| crystal | symmetry | case | theory | IP [eV] |
|---|---|---|---|---|
| monoclinic AgTiP₂S₆(010) surface | P2/c, no. 13 | from the bulk band edges | ML-HSE06 | 6.24 |
| hexagonal LiMgTa₂S₄Cl(101̄0) surface | P6̄c2, no. 188 | from the bulk band edges | ML-HSE06 | 4.73 |
| monoclinic radium titanium oxide (RaTi₂O₅) | C2/m, no. 12 | (001)-oriented surface, from the bulk band edges | ML-HSE06 | 4.89 |
| triclinic nickel tin fluoride (NiSnF₆) | P1̄, no. 2 | (032)-oriented surface, from the bulk band edges | ML-r²SCAN | 9.45 |